{"formula": "lithium zinc phosphide Li4ZnP2", "sg": "Cc", "xc": "ML-r2SCAN+rVV10", "hole effective mass m_h* [mₑ]": 0.58}
{"formula": "gadolinium gallium oxide Gd5Ga2O12", "sg": "P1", "xc": "ML-r2SCAN+U", "hole effective mass m_h* [mₑ]": 6.6}
{"formula": "Fr6Cs9Zn5Cd10F45", "sg": "P1", "xc": "ML-r²SCAN", "hole effective mass m_h* [mₑ]": 2.39}
{"formula": "rubidium lithium cerium selenide Rb2Li2CeSe4", "sg": "C2/m", "xc": "ML-r2SCAN+rVV10", "hole effective mass m_h* [mₑ]": 1.97}
{"formula": "magnesium aluminum molybdenum sulfide Mg2Al3MoS8", "sg": "R-3m", "xc": "ML-r²SCAN", "hole effective mass m_h* [mₑ]": 4.3}
{"formula": "CoF2O4Tc", "sg": "P1", "xc": "ML-r²SCAN", "hole effective mass m_h* [mₑ]": 10.2}
{"formula": "ClGe14H10IO3S", "sg": "P-1", "xc": "ML-r2SCAN+rVV10", "hole effective mass m_h* [mₑ]": 1.76}
{"formula": "CuInAl4S8", "sg": "F-43m", "xc": "ML-r²SCAN", "hole effective mass m_h* [mₑ]": 1.68}
{"formula": "BaAc2MgO5", "sg": "I4/mcm", "xc": "ML-r²SCAN", "hole effective mass m_h* [mₑ]": 1.70}
{"formula": "calcium magnesium manganese oxide CaMg30MnO32", "sg": "P4/mmm", "xc": "ML-r2SCAN+U", "hole effective mass m_h* [mₑ]": 22.2}
{"formula": "C14H6CaCuCl2O8", "sg": "P21/c", "xc": "ML-r2SCAN+rVV10", "hole effective mass m_h* [mₑ]": 13.2}
{"formula": "strontium calcium vanadium fluoride SrCa2VF8", "sg": "P2/m", "xc": "ML-r2SCAN+U", "hole effective mass m_h* [mₑ]": 26.0}
{"formula": "copper titanium oxide Cu2TiO4", "sg": "P-1", "xc": "ML-r2SCAN+U", "hole effective mass m_h* [mₑ]": 4.3}
{"formula": "lutetium bismuth molybdenum oxide LuBiMoO6", "sg": "P-31c", "xc": "ML-r²SCAN", "hole effective mass m_h* [mₑ]": 0.53}
{"formula": "Sr4TiN4", "sg": "P-1", "xc": "ML-r²SCAN", "hole effective mass m_h* [mₑ]": 2.13}
{"formula": "HLa(CN2)2", "sg": "P2_1/m", "xc": "ML-r²SCAN", "hole effective mass m_h* [mₑ]": 1.72}
{"formula": "Ca2NbO6Te", "sg": "P2_1/m", "xc": "ML-r2SCAN+U", "hole effective mass m_h* [mₑ]": 2.18}
{"formula": "aluminum gallium fluoride Al2GaF9", "sg": "P-3m1", "xc": "ML-r2SCAN+U", "hole effective mass m_h* [mₑ]": 4.9}
{"formula": "LuBiO4", "sg": "I41/a", "xc": "ML-r²SCAN", "hole effective mass m_h* [mₑ]": 4.5}
{"formula": "lithium copper oxide LiCuO2", "sg": "P-1", "xc": "ML-r2SCAN+U", "hole effective mass m_h* [mₑ]": 2.69}
{"formula": "copper platinum sulfide CuPt2S4", "sg": "P4/m", "xc": "ML-r2SCAN+rVV10", "hole effective mass m_h* [mₑ]": 1.29}
{"formula": "zinc indium bismuth oxide ZnInBiO4", "sg": "Cmcm", "xc": "ML-r²SCAN", "hole effective mass m_h* [mₑ]": 1.31}
{"formula": "strontium rhodium oxide Sr2RhO5", "sg": "P2_1/c", "xc": "ML-r²SCAN", "hole effective mass m_h* [mₑ]": 10.6}
{"formula": "ZrCl4", "sg": "C2/c", "xc": "ML-r²SCAN", "hole effective mass m_h* [mₑ]": 5.1}
{"formula": "Rb2PbCl4F2", "sg": "C2/m", "xc": "ML-r2SCAN+rVV10", "hole effective mass m_h* [mₑ]": 2.31}
{"formula": "thallium strontium iodide Tl4SrI6", "sg": "Pbam", "xc": "ML-r2SCAN+rVV10", "hole effective mass m_h* [mₑ]": 0.97}
{"formula": "F12Ge2InTbTi2", "sg": "P2_1/m", "xc": "ML-r2SCAN+rVV10", "hole effective mass m_h* [mₑ]": 11.2}
{"formula": "GeOSe", "sg": "P2_1/c", "case": "carriers: holes", "xc": "ML-HSE06 with spin-orbit coupling where it matters, averaged at 300 K, over all directions", "HSE06 mean hole effective mass m_h* [mₑ]": 1.54}
{"formula": "barium indium fluoride Ba3In2F12", "sg": "Pnnm", "xc": "ML-r²SCAN", "hole effective mass m_h* [mₑ]": 21.2}
{"formula": "Cs2NaInAs2", "sg": "Ibam", "xc": "ML-r2SCAN+rVV10", "hole effective mass m_h* [mₑ]": 1.17}
{"formula": "C4H12N2O10P2V2", "sg": "P2_1/c", "xc": "ML-r2SCAN+U", "hole effective mass m_h* [mₑ]": 12.9}
{"formula": "BMgNaO3", "sg": "C2/m", "xc": "ML-r2SCAN+rVV10", "hole effective mass m_h* [mₑ]": 3.9}